Surrogate-model predictions

compound	system	method	remark	-3/-4 ionization level above the VBM [eV]
monoclinic ZrO2	Be on Zr's site next to interstitial N	surrogate HSE06	shallow levels aren't counted	4.25